Estimates for ideal, clean interfaces

Formula	Theory	Remark	Result
Pm-3m LiTl(110) on P-3m1 La2O3(0001)	ML-estimated r2SCAN+rVV10	this method failed a lab check: work of separation	work of separation per unit area 0.91 J m-2
P-6m2 LiPd(0001) on Cmcm Y3Ge4(001)	ML-estimated r2SCAN+rVV10	-	work of separation per unit area 2.62 J m-2
Cmce Ga(001) on P43212 Cu2S(100)	ML-estimated r2SCAN+rVV10	this method failed a lab check: work of separation	work of separation per unit area 0.9 J m-2
tetragonal ZrO2 (001) with an Ir (100) overlayer	ML-estimated r2SCAN+rVV10	this method failed a lab check: work of separation	work of separation per unit area 1.79 J m-2
Fm-3m Co2FeAl(110) on R3m NiS(02-21)	ML-estimated r2SCAN+rVV10	-	work of separation per unit area 2.73 J m-2
BaAu2P4 (001) with an AlAs (110) overlayer	ML-estimated r2SCAN+rVV10	-	work of separation per unit area 1.16 J m-2
Ti(0001) on MgAl2O4(001) (spinel structure)	ML-estimated r2SCAN+rVV10	this method failed a lab check: a work of adhesion's change between two substrates	interface separation energy 1.57 J m-2
YbPd (111) with an Er (0001) overlayer	ML-estimated r2SCAN+rVV10	-	work of separation per unit area 2.81 J m-2
TlBr (110) with a Hf5Ge3 (10-11) overlayer	ML-estimated r2SCAN+rVV10	this method failed a lab check: work of separation	work of separation per unit area 1.2 J m-2
trigonal La2O3 (01-11) with a NiAl (110) overlayer	ML-estimated r2SCAN+rVV10	this method failed a lab check: work of separation	work of separation per unit area 1 J m-2
Sb2TeSe2 (0001) with a TiAlN2 (001) [rock salt (100)] overlayer	ML-estimated r2SCAN+rVV10	this method failed a lab check: work of separation	work of separation per unit area 0.89 J m-2
Pm-3m Ni3Si(111) on P6/mmm LaZn5(0001)	ML-estimated r2SCAN+rVV10	-	work of separation per unit area 3.15 J m-2
P6222 TaGe2(10-11) on Pm-3m PdCu3(100)	ML-estimated r2SCAN+rVV10	-	work of separation per unit area 3.11 J m-2
AlB2-type YSi2 (10-10) with a Pt2Te3 (0001) overlayer	ML-estimated r2SCAN+rVV10	-	work of separation per unit area 0.48 J m-2
CoAl (110) on top of TaN-ended ε-Fe2N-structured Ta2N (−12−11)	ML-estimated r2SCAN+rVV10	this method has passed no lab check, and failed one on pairs that react	interface separation energy 3.93 J m-2
BaAgSb (11-20) with a SrCaSi (001) overlayer	ML-estimated r2SCAN+rVV10	-	work of separation per unit area 1.04 J m-2
Fm-3m BaTe(100) on I-42d CuBS2(101)	ML-estimated r2SCAN+rVV10	-	work of separation per unit area 0.94 J m-2
Si (100) with a Pd (110) overlayer	ML-estimated r2SCAN+rVV10	this method failed a lab check: work of separation	work of separation per unit area 5.26 J m-2
AlP (110) with a Nb4O5 (100) overlayer	ML-estimated r2SCAN+rVV10	this method failed a lab check: work of separation	work of separation per unit area 2.36 J m-2
Ni2B (110) with a Mo2B (101) overlayer	ML-estimated r2SCAN+rVV10	-	work of separation per unit area 5.08 J m-2
ZnSnSb2 (110) with a SiC (110) (F-43m) overlayer	ML-estimated r2SCAN+rVV10	-	work of separation per unit area 1.54 J m-2
cubic La (111) with a Ru (10-10) overlayer	ML-estimated r2SCAN+rVV10	-	work of separation per unit area 4.07 J m-2
fcc Co (100) with a LaB6 (111) overlayer	ML-estimated r2SCAN+rVV10	-	work of separation per unit area 2.72 J m-2
Pm-3m TiIr3(100) on P63/mmc La(0001)	ML-estimated r2SCAN+rVV10	-	work of separation per unit area 4.16 J m-2
cubic ZrO2 (111) with an Ir3Si (101) overlayer	ML-estimated r2SCAN+rVV10	this method failed a lab check: work of separation	work of separation per unit area 1.37 J m-2
Fm-3m Pd(111) on F-43m InP(111)B	ML-estimated r2SCAN+rVV10	this method failed a lab check: work of separation	work of separation per unit area 3.05 J m-2
P4/mmm TiAl(110) on Fd-3m Co3O4(100)	ML-estimated r2SCAN+rVV10	this method failed a lab check: work of separation	work of separation per unit area 5.87 J m-2
HfIr3 (100) with a V3B2 (110) overlayer	ML-estimated r2SCAN+rVV10	-	work of separation per unit area 6.31 J m-2
Cu2S (100) with a Sr2TiO4 (001) overlayer	ML-estimated r2SCAN+rVV10	-	work of separation per unit area 0.55 J m-2
Sr2PdO3 (001) with a ZnSe (111)A overlayer	ML-estimated r2SCAN+rVV10	-	work of separation per unit area 0.83 J m-2
Ti2O (10-10) with a VB (010) overlayer	ML-estimated r2SCAN+rVV10	-	work of separation per unit area 5.29 J m-2
Bi4Ge3O12 (100) with a HfSiS (001) overlayer	ML-estimated r2SCAN+rVV10	this method failed a lab check: work of separation	work of separation per unit area 0.62 J m-2